InAs<sub>1−x</sub>P<sub>x</sub> (x = 0.375)/In<sub>x</sub>Ga<sub>1−x</sub>As (x = 0.75), coherently strained to (001)-oriented In<sub>0.625</sub>Al<sub>0.375</sub>As
functional: ML-HSE06+SOC
remark: this method failed a lab check
CBO (In<sub>0.75</sub>Ga<sub>0.25</sub>As − InAs<sub>0.625</sub>P<sub>0.375</sub>): -0.14 eV

Si0.53125Ge0.46875/Al0.8125Ga0.1875As0.625Sb0.375 on Cd0.625Mg0.375S(110)
functional: ML-HSE06+SOC
remark: this method failed a lab check
CBO (Al<sub>0.8125</sub>Ga<sub>0.1875</sub>As<sub>0.625</sub>Sb<sub>0.375</sub> − Si<sub>0.53125</sub>Ge<sub>0.46875</sub>): 0.54 eV

AlAs/In<sub>0.8125</sub>Al<sub>0.0625</sub>Ga<sub>0.125</sub>As<sub>0.25</sub>P<sub>0.75</sub>, coherently strained to (001)-oriented Si
functional: ML-HSE06+SOC
remark: this method failed a lab check
CBO (In<sub>0.8125</sub>Al<sub>0.0625</sub>Ga<sub>0.125</sub>As<sub>0.25</sub>P<sub>0.75</sub> − AlAs): -0.07 eV

In<sub>0.1875</sub>Al<sub>0.1875</sub>Ga<sub>0.625</sub>P/GaP, coherently strained to (001)-oriented GaP
functional: ML-HSE06+SOC
remark: this method failed a lab check
CBO (GaP − In<sub>0.1875</sub>Al<sub>0.1875</sub>Ga<sub>0.625</sub>P): 0.16 eV

In<sub>0.6875</sub>Al<sub>0.0625</sub>Ga<sub>0.25</sub>P/MgSe, coherently strained to (001)-oriented Al<sub>0.4375</sub>Ga<sub>0.5625</sub>As
functional: ML-HSE06+SOC
remark: this method failed a lab check
CBO (MgSe − In<sub>0.6875</sub>Al<sub>0.0625</sub>Ga<sub>0.25</sub>P): 0.40 eV

In<sub>x</sub>Ga<sub>1−x</sub>As (x = 0.25)/In<sub>x</sub>Al<sub>1−x</sub>Sb (x = 0.6875), coherently strained to (001)-oriented In<sub>0.125</sub>Al<sub>0.875</sub>Sb
functional: ML-HSE06+SOC
remark: this method failed a lab check
CBO (In<sub>0.6875</sub>Al<sub>0.3125</sub>Sb − In<sub>0.25</sub>Ga<sub>0.75</sub>As): 1.12 eV

In<sub>0.5</sub>Al<sub>0.125</sub>Ga<sub>0.375</sub>P/Al<sub>x</sub>Ga<sub>1−x</sub>As (x = 0.1875), coherently strained to (001)-oriented GaAs
functional: ML-HSE06+SOC
remark: this method failed a lab check
CBO (Al<sub>0.1875</sub>Ga<sub>0.8125</sub>As − In<sub>0.5</sub>Al<sub>0.125</sub>Ga<sub>0.375</sub>P): -0.12 eV

Zn<sub>x</sub>Cd<sub>1−x</sub>Se (x = 0.3125)/Zn<sub>0.8125</sub>Cd<sub>0.1875</sub>Se<sub>0.5625</sub>Te<sub>0.4375</sub>, coherently strained to (001)-oriented Zn<sub>0.75</sub>Cd<sub>0.25</sub>Se
functional: ML-HSE06+SOC
remark: this method failed a lab check
CBO (Zn<sub>0.8125</sub>Cd<sub>0.1875</sub>Se<sub>0.5625</sub>Te<sub>0.4375</sub> − Zn<sub>0.3125</sub>Cd<sub>0.6875</sub>Se): 0.69 eV

Zn<sub>x</sub>Mg<sub>1−x</sub>Se (x = 0.9375)/GaAs<sub>1−x</sub>P<sub>x</sub> (x = 0.875), coherently strained to (001)-oriented AlAs
functional: ML-HSE06+SOC
remark: this method failed a lab check
CBO (GaAs<sub>0.125</sub>P<sub>0.875</sub> − Zn<sub>0.9375</sub>Mg<sub>0.0625</sub>Se): 0.00 eV

ZnS<sub>0.25</sub>Se<sub>0.6875</sub>Te<sub>0.0625</sub>/Al<sub>x</sub>Ga<sub>1−x</sub>Sb (x = 0.5625), coherently strained to (001)-oriented In<sub>0.4375</sub>Ga<sub>0.5625</sub>As
functional: ML-HSE06+SOC
remark: this method failed a lab check
CBO (Al<sub>0.5625</sub>Ga<sub>0.4375</sub>Sb − ZnS<sub>0.25</sub>Se<sub>0.6875</sub>Te<sub>0.0625</sub>): 0.39 eV

Cd<sub>x</sub>Mg<sub>1−x</sub>Se (x = 0.4375)/In<sub>x</sub>Ga<sub>1−x</sub>As (x = 0.25), coherently strained to (001)-oriented InP
functional: ML-HSE06+SOC
remark: this method failed a lab check
CBO (In<sub>0.25</sub>Ga<sub>0.75</sub>As − Cd<sub>0.4375</sub>Mg<sub>0.5625</sub>Se): -0.46 eV

Ge/In<sub>0.5</sub>Ga<sub>0.5</sub>As<sub>0.3125</sub>P<sub>0.6875</sub>, coherently strained to (001)-oriented GaAs
functional: ML-HSE06+SOC
remark: this method failed a lab check
CBO (In<sub>0.5</sub>Ga<sub>0.5</sub>As<sub>0.3125</sub>P<sub>0.6875</sub> − Ge): 0.04 eV